Crystal & Theory & Remark & Elastic modulus [GPa] \\
\hline
amorphous Ga24As19La6Se51 & ML-r2SCAN+rVV10 & a learned potential made the glass & 32 \\